Surrogate-model predictions

* Pm-3m MgAu(111) on I4/mmm Pt2Si(112): surrogate r2SCAN+rVV10 ideal work of separation 2.55 J/m^2
* cubic Cs2GeF6 (110) grown on cubic InAs (110): surrogate r2SCAN+rVV10 ideal work of separation 0.31 J/m^2
* Pmmn CuTe(001) on R-3m CdCN2(11-20): surrogate r2SCAN+rVV10 (remark: this method failed a lab check: work of separation) ideal work of separation 0.38 J/m^2
* P63/mmc V2GaC(0001) on P42/mnm Ti2N(110): surrogate r2SCAN+rVV10 ideal work of separation 3.88 J/m^2